# Estimates from a network trained on simulations for known or invented materials

compound; theory; remark; separation work [J m⁻²]
film of KHgF3(110) (Pm-3m) on RbSmSe2(10-14) (R-3m), lattice match 4; ML-r2SCAN+rVV10; this method failed a lab check; 1.07
P6/mmm TiB2(10-12) on P-3m1 CaZn2P2(0001), fit 3; ML-r2SCAN+rVV10; this method failed a lab check; 2.57
film of HoS(100) (Fm-3m) on BaCl2(100) (Pnma); ML-r2SCAN+rVV10; this method failed a lab check; 0.52
film of BaNbO3(110) (Pm-3m) on PbTiO3(100) (Pm-3m); ML-r2SCAN+rVV10; this method failed a lab check; 1.94
R-3m AgScO2(11-20) on P63/mmc Ru(10-11); ML-r2SCAN+rVV10; this method failed a lab check; 2.19
P42/mnm MnF2(101) on Pbcm PbO(100); ML-r2SCAN+rVV10; this method failed a lab check; 0.33
R-3m LiCoO2(10-14) on P63/mmc Pt2B(0001); ML-r2SCAN+rVV10; this method failed a lab check; 2.03
film of Ba2ZnN2(110) (I4/mmm) on SnO2(100) (P42/mnm); ML-r2SCAN+rVV10; this method failed a lab check; 1.03
film of PbS(100) (Fm-3m) on NiSi(001) (Pnma), lattice match 4; ML-r2SCAN+rVV10; this method failed a lab check; 1.26
film of NdMg2(111) (Fd-3m) on HfO2(111) (Fm-3m); ML-r2SCAN+rVV10; this method failed a lab check; 1.29
film of La(0001) (P63/mmc) on MgSiN2(100) (Pna21); ML-r2SCAN+rVV10; this method failed a lab check; 2.34
Pa-3 SrN2O6(100) on F-43m InP(110); ML-r2SCAN+rVV10; this method failed a lab check; 0.32
film of Pd2Si(0001) (P-62m) on MgGeAs2(110) (I-42d); ML-r2SCAN+rVV10; this method failed a lab check; 1.72
Im-3m Li(100) on Pna21 CdP2(100); ML-r2SCAN+rVV10; this method failed a lab check; 1.29
Fm-3m Pt(100) on P212121 BaGeO3(001); ML-r2SCAN+rVV10; this method failed a lab check; 1.05
film of Pb(111) (Fm-3m) on CaF2(110) (Fm-3m); ML-r2SCAN+rVV10; this method failed a lab check; 0.34
film of BN(0001) (P63/mmc) on Cu3VSe4(100) (P-43m); ML-r2SCAN+rVV10; this method failed a lab check; 0.48
film of SnNb2O6(100) (C2/c) on InGaAs2(100) (P-4m2) [zincblende (110)]; ML-r2SCAN+rVV10; this method failed a lab check; 0.36
film of TaSi2(10-11) (P6422) on BaPd(111) (Cmcm); ML-r2SCAN+rVV10; this method failed a lab check; 2.12
film of ZnAl2Se4(001) (I-4) on ZnS(110) (F-43m); ML-r2SCAN+rVV10; this method failed a lab check; 0.56
P63/mmc Tm(10-10) on Pnma BeAl2O4(101); ML-r2SCAN+rVV10; this method failed a lab check; 2.35
P63/mmc MoSe2(0001) on P4/nmm BaHI(001); ML-r2SCAN+rVV10; this method failed a lab check; 0.21
film of Bi2O2Se(103) (I4/mmm) on BaAu2P4(001) (Fddd); ML-r2SCAN+rVV10; this method failed a lab check; 0.94
film of NdS(100) (Fm-3m) on TeO2(101) (P41212); ML-r2SCAN+rVV10; this method failed a lab check; 2.18